Surrogate-model predictions

Within ML-predicted r2SCAN+rVV10, the MgO(100)/Ba<sub>2</sub>NF(10-14) interface is found to have an ideal work of separation of 0.71 J/m2.
Fm-3m PaAs(100) on I4/mcm Fe2B(101) was studied in ML-predicted r2SCAN+rVV10, where its ideal work of separation equals 3.42 J/m2.
the ThNi<sub>2</sub>(0001)/Co<sub>2</sub>Al<sub>9</sub>(101) interface was studied in ML-predicted r2SCAN+rVV10, where its ideal work of separation equals 4.03 J/m2.
Within ML-predicted r2SCAN+rVV10, the triclinic HfZrO<sub>4</sub>(001) [baddeleyite (001)]/LaSeF(0001) interface is found to have an ideal work of separation of 1.41 J/m2.
the SrPd<sub>2</sub>(100)/hexagonal Co(0001) interface was studied in ML-predicted r2SCAN+rVV10, where its ideal work of separation equals 2.49 J/m2.
Within ML-predicted r2SCAN+rVV10, the Cu(001)–MgF<sub>2</sub>(101) (rutile structure) interface (remark: this method failed a lab check: a work of adhesion's change between two substrates) is found to have an ideal work of separation of 0.49 J/m2.
the Au(110)/ZrB<sub>12</sub>(110) interface was studied in ML-predicted r2SCAN+rVV10, where its ideal work of separation equals 3.15 J/m2.
the PaN(100)/TaC(100) interface was studied in ML-predicted r2SCAN+rVV10, where its ideal work of separation equals 2.11 J/m2.
Within ML-predicted r2SCAN+rVV10, the CaZn<sub>2</sub>P<sub>2</sub>(10-11)/KMgF<sub>3</sub>(100) interface is found to have an ideal work of separation of 0.67 J/m2.
Fd-3m LaRu2(100) on P-6m2 MoC(10-10) was studied in ML-predicted r2SCAN+rVV10, where its ideal work of separation equals 4 J/m2.
Within ML-predicted r2SCAN+rVV10, the tetragonal BaTiO<sub>3</sub>(110)/InGaP<sub>2</sub>(001) [zincblende (100)] interface is found to have an ideal work of separation of 1.05 J/m2.
Within ML-predicted r2SCAN+rVV10, Pt(001) on S-ended Ti2SC(0001) (211 MAX structure) (remark: this method has passed no lab check, and failed one on pairs that react) is found to have an ideal work of separation of 2.31 J/m2.
the TiAl(101)–SiO<sub>2</sub>(100) (rutile structure) interface was studied in ML-predicted r2SCAN+rVV10 (remark: this method failed a lab check: a work of adhesion's change between two substrates), where its ideal work of separation equals 0.83 J/m2.
Within ML-predicted r2SCAN+rVV10, Pm-3m CsBr(100) on Imma Zn2SnO4(001) [spinel (100)] is found to have an ideal work of separation of 0.48 J/m2.
the Cr<sub>3</sub>C(011)/HfB<sub>12</sub>(100) interface was studied in ML-predicted r2SCAN+rVV10, where its ideal work of separation equals 5.16 J/m2.
Within ML-predicted r2SCAN+rVV10, the orthorhombic BiVO<sub>4</sub>(001)/RbTbSe<sub>2</sub>(10-14) interface is found to have an ideal work of separation of 0.61 J/m2.
the Hf<sub>5</sub>Te<sub>4</sub>(110)/YCo<sub>5</sub>(10-10) interface was studied in ML-predicted r2SCAN+rVV10, where its ideal work of separation equals 2.6 J/m2.
the VRh<sub>3</sub>(110)/CaMg<sub>2</sub>N<sub>2</sub>(0001) interface was studied in ML-predicted r2SCAN+rVV10 (remark: this method failed a lab check: work of separation), where its ideal work of separation equals 2.36 J/m2.
the Sr<sub>2</sub>Ta<sub>2</sub>O<sub>7</sub>(010)/rhombohedral BaTiO<sub>3</sub>(11-20) interface was studied in ML-predicted r2SCAN+rVV10, where its ideal work of separation equals 1.06 J/m2.
Pmmn RuB2(110) on P-6m2 TaN(10-10) was studied in ML-predicted r2SCAN+rVV10, where its ideal work of separation equals 2.35 J/m2.
Pm-3m CoAl(111) on Immm Li2PdO2(011) was studied in ML-predicted r2SCAN+rVV10 (remark: this method failed a lab check: work of separation), where its ideal work of separation equals 1.56 J/m2.
the cubic GeTe(110)/Cu<sub>2</sub>SiS<sub>3</sub>(010) interface was studied in ML-predicted r2SCAN+rVV10, where its ideal work of separation equals 0.38 J/m2.
Within ML-predicted r2SCAN+rVV10, Pnma TiB(001) on P4132 Mo3Al2C(100) is found to have an ideal work of separation of 5.09 J/m2.
Within ML-predicted r2SCAN+rVV10, Pm-3m NiAl(110) on Pm-3m KZnF3(110) (remark: this method failed a lab check: work of separation) is found to have an ideal work of separation of 0.81 J/m2.